Estimated by a model fitted to DFT

surrogate DFT-HSE06 gives tungsten incorporated on the hafnium sublattice complexed with tantalum incorporated on the hafnium sublattice in monoclinic HfO2 an E_b for Ta_Hf⁻¹ + W_Hf⁻¹ ⇌ (Ta_Hf–W_Hf)⁻² (isolated defects minus complex) of 0.01 eV.